Q: What does ML-r2SCAN give for a (11-2)-oriented monoclinic Na3AcBi2Se4S2 surface (space group C2/m)?
A: The E_vac − E_VBM is 5.08 eV.

Q: What does ML-PBEsol give for tetragonal VNiRh4Sb2 (space group P-42_1m)?
A: The G is 67 GPa.

Q: What does ML-r2SCAN give for a MoB contact to AlN (10-10)?
A: The interfacial energy γ is 2.99 J/m2.

Task: estimate the ML-r2SCAN result for a (100)-oriented orthorhombic HoAsTe surface (space group Pnma) (remark: 4f levels left out).
Answer: E_vac − E_VBM 4.55 eV